| formula | theory | remark | separation energy per unit area [J m⁻²] |
|---|---|---|---|
| double-layer Na2MgSe2O6(H2O)2 | ML-r2SCAN+rVV10 | this method failed a lab check | 0.363 |